Estimated by a model fitted to DFT

cubic CeO2, Sc_Ce substitution beside Ga on the O site; ML-predicted HSE06; binding energy (positive if they attract) (Fermi level at mid-gap) 1.82 eV
polar orthorhombic HfO2, S on O's site next to W on Hf's site; ML-HSE06; fixed-charge binding energy (q = 0) 0.7 eV
4H-SiC (space group P63mc), 1NN complex of an empty C lattice site with P at a site normally held by C; ML-estimated HSE06; binding energy (positive if they attract) (between neutral defects) 1.81 eV
alpha-GaN, Te in place of one N atom beside substitutional Si on the Ga sublattice; ML-estimated HSE06; binding energy with pair and constituents neutral -0.61 eV
beta-Ga2O3 (space group C2/m), Y on Ga's site next to Zn on Ga's site; ML-predicted HSE06; binding energy of the pair in charge state -1 0.07 eV
c-BN, C substituting for B and interstitial Ni side by side; surrogate HSE06; binding energy (positive if they attract) (between neutral defects) 2.01 eV
bixbyite In2O3, 1NN complex of a single Ca atom replacing In with the O interstitial; ML-predicted HSE06; binding energy of the pair in charge state 0 1.09 eV
C (space group Fd-3m), Si on the C site paired with a N atom at an interstitial site; ML-predicted HSE06; binding energy (positive if they attract) (Fermi level at the valence band's top) 0.74 eV